Machine-learning estimates, not calculations

[ML-estimated r2SCAN+rVV10] P63/mmc Zr (0001)/I4/mcm TiSb2 (110) interface: work of separation = 3.46 J/m²